Task: estimate the ML-HSE06 with spin–orbit coupling result for Si0.6875Ge0.25Sn0.0625/Si0.71875Ge0.28125 on Si0.875Ge0.125(110) (remark: this method failed a lab check).
Answer: VBO (first layer relative to the second layer) 0.21 eV

Q: What does ML-DFT (r2SCAN) give for La9Ga7O24 in P-1, triclinic?
A: The total (electronic + ionic) dielectric constant is 23.8.

Q: What does ML-r2SCAN+rVV10 with HSE06 band edges give for Fm-3m ThN(100) on F-43m GaP(110) (remark: this method failed a lab check)?
A: The electron Schottky barrier is 1.34 eV.

Task: estimate the ML-DFT (r2SCAN) result for MgCuAgGeAu7 in P4/mmm, tetragonal.
Answer: enthalpy of formation -0.11 eV per atom

Task: estimate the ML-r2SCAN+rVV10 result for Be2Nb3Br9Cl3 in P1, triclinic.
Answer: valence-band hole effective mass 10.0 m₀

Task: estimate the ML-DFT (r2SCAN) result for BaTe6Ir2Pb3O24 in Cmmm, orthorhombic.
Answer: total (electronic + ionic) dielectric constant 32.1

Task: estimate the ML-hybrid DFT (HSE06) result for In5As4P in Cm.
Answer: predicted Eg 0.63 eV

Q: What does ML-DFT (r2SCAN) give for amorphous (ZnO)0.45(HfO2)0.29(WO3)0.15(BaO)0.11 (remark: a learned potential made the glass)?
A: The low-frequency dielectric constant is 15.3.

Q: What does ML-HSE06 with spin–orbit coupling give for CdTe/InAlN (In fraction 0.0625) grown on ZnO(0001) (remark: this method failed a lab check)?
A: The VBO (first layer relative to the second layer) is 1.85 eV.

Q: What does ML-r2SCAN+rVV10 with HSE06 band edges give for Pm-3n Mo3Ge(100) on I-42d CuAlS2(101) (remark: this method failed a lab check)?
A: The electron Schottky barrier is 1.62 eV.

Q: What does ML-DFT-PBEsol give for Ti3AlV4Ir6 in P4/m, tetragonal?
A: The predicted Eg is 0.00 eV.

Task: estimate the ML-hybrid DFT (HSE06) result for Ra2SeF2 in I4/mmm.
Answer: predicted Eg 3.66 eV